At the ML-r2SCAN shifted to the HSE06 gap level, Ba2Ho2O5 (P21/m) shows a birefringence in the long-wavelength limit of 0.03.